{"compound": "Ba3NTl", "space_group": "C2/m", "system": "(100)-oriented surface", "method": "ML-r²SCAN", "CO adsorption energy (r2SCAN) [eV]": -1.19}
{"compound": "Mg2Ga8Sb", "space_group": "Amm2", "system": "(122) surface", "method": "an ML model of the study of adsorption in HSE06+D4 (starting from r2SCAN's structures)", "hydrogen adsorption energy E_ads at the HSE06-D4 level [eV]": 0.05}